Machine-learning estimates, not calculations

| Crystal | Method | Remark | Work of separation [J/m²] |
|---|---|---|---|
| Ca(001) coating on VB(101) | ML-predicted r2SCAN+rVV10 | this method has passed no lab check, and failed one on pairs that react | 2.22 |
| I4/m Nb5Te4(110) on Fm-3m Au(110) | ML-predicted r2SCAN+rVV10 | - | 1.3 |
| Pt₂Ge(101̄1) with a Ni₃Sn₄(201̄) overlayer | ML-predicted r2SCAN+rVV10 | - | 2.59 |
| Ti₂O(101̄0) with a Sn(101) overlayer | ML-predicted r2SCAN+rVV10 | - | 3.25 |
| Na(110) with a Pt(111) overlayer | ML-predicted r2SCAN+rVV10 | - | 2.13 |
| rhombohedral LaAlO₃(011̄2) with a Pd₇Se₂(001) overlayer | ML-predicted r2SCAN+rVV10 | this method failed a lab check: work of separation | 1.62 |
| Cu₃NbS₄(100) with a Sr₄As₂O(001) overlayer | ML-predicted r2SCAN+rVV10 | - | 1.09 |
| AgSbF₆(110) with an Ir(110) overlayer | ML-predicted r2SCAN+rVV10 | this method failed a lab check: work of separation | 1.42 |
| Be(0001) with a ScAs(100) overlayer | ML-predicted r2SCAN+rVV10 | - | 1.32 |
| Cs₂S₃(110) with a Ni₂B(110) overlayer | ML-predicted r2SCAN+rVV10 | this method failed a lab check: work of separation | 0.95 |
| InP(110) with a NbIr(101) overlayer | ML-predicted r2SCAN+rVV10 | this method failed a lab check: work of separation | 2.43 |
| Cmcm MgTi2O5(001) on R-3c Al2O3(01-12) | ML-predicted r2SCAN+rVV10 | - | 1.84 |
| PbS(110) with a LaOF(100) overlayer | ML-predicted r2SCAN+rVV10 | - | 0.87 |
| CaGa₂As₂(112̄0) with a Li(110) overlayer | ML-predicted r2SCAN+rVV10 | this method failed a lab check: work of separation | 1.62 |
| BaZrO₃(100) with a LaH₂(111) overlayer | ML-predicted r2SCAN+rVV10 | this method failed a lab check: work of separation | 0.99 |
| TiSe₂(0001) with a Ni₃N(112̄1) overlayer | ML-predicted r2SCAN+rVV10 | - | 1.33 |
| Bi₂MoO₆(100) with a RbF(100) overlayer | ML-predicted r2SCAN+rVV10 | - | 0.5 |
| 6H SiC(0001)B with a MgPSe₃(0001) overlayer | ML-predicted r2SCAN+rVV10 | - | 0.68 |
| La₃TaO₇(110) with a Cu(111) overlayer | ML-predicted r2SCAN+rVV10 | this method failed a lab check: work of separation | 1.05 |
| FeAl₆(100) with a ThGe(100) overlayer | ML-predicted r2SCAN+rVV10 | - | 1.82 |
| CaCl₂(010) with a CdSnAs₂(100) overlayer | ML-predicted r2SCAN+rVV10 | - | 0.33 |
| Sb(0001) coating on VSi-terminated V₃Si(001) | ML-predicted r2SCAN+rVV10 | this method has passed no lab check, and failed one on pairs that react | 2.19 |
| ScSe(100) with a NbC(100) overlayer | ML-predicted r2SCAN+rVV10 | - | 1.12 |
| TiIr₃(110) with a Pd₃S(001) overlayer | ML-predicted r2SCAN+rVV10 | - | 3.74 |